compound, space group, system, functional, ionization potential [eV]
Li2LuYS4(31-1) slab, P2/m, -, ML-r²SCAN+rVV10, 5.52
YAsO3, Pnma, (001) surface, ML-r2SCAN, 5.61
BiIn2O3F3, Pca21, (203) surface, ML-r2SCAN, 6.59
ScNbB4O5F9, P-1, (20-3) surface, ML-r²SCAN+rVV10, 5.51
Ta2CO7(111) slab, P-1, -, ML-r2SCAN, 7.82
Be4RuNbO8(010) slab, Cmmm, -, ML-r2SCAN, 5.17
TiCO3, R3m, (01-15) surface, ML-r2SCAN, 5.63
Cs4In2Ge3As6(110) slab, P2, -, ML-r2SCAN, 2.95
BiMnSiO5(010) slab, C2/c, -, ML-r2SCAN, 6.26
LaTeO4F, P1, (012) surface, ML-r2SCAN, 7.50
YFeO3, Pnma, (100) surface, ML-r2SCAN, 5.58
Hg2Sn9S20, I-42m, (100) surface, ML-r2SCAN, 6.19